Estimates, from a fitted model

ML-estimated band gap [electronvolts]
Tl2Ti(AsSe3)2 is 0.87
Na2Ge2Hg3O8 is 2.95
Ga5.544Cu0.6607Ag0.2203Se7.575 is 1.88
Ir6In32Se21 is 0.92
AgBiSe0.76O0.04S0.6Te0.6 is 0.42
Ni2B2O5 is 4.06
CsHg0.1Cd0.9AuS2 is 2.80
K3Fe2AsS6 is 1.61